Source of all values: a machine-learned model estimating the named method's output, not calculations or measurements. Some random noise has been added.

The ML-HSE06 value of the E$_{b}$ (energy cost of separating the pair) for neutral pair from neutral constituents for the P$_\text{Zr}$–Cl$_\text{O}$ pair in monoclinic zirconium dioxide (P2$_{1}$/c) is 1.0 eV.
Using ML-HSE06, we find that the neutral-pair binding energy (positive when the pair is more stable than its separate neutral parts) for a pair of adjacent defects in monolayer WS2 comprising bismuth substituting for S and silicon substituting for S is 0.5 eV.
If ML-HSE06 is used for Si replacing Zn complexed with a H interstitial (Si_Zn–H_i) in wurtzite zinc(II) oxide, the resulting binding energy (positive if they attract) (between neutral defects) is 0.5 eV.
With exchange and correlation described by ML-HSE06, the association energy (positive means attraction) for neutral pair from neutral constituents for As on O's site next to interstitial Fe in cubic Sc2O3 (Ia-3) is about 2.9 eV.
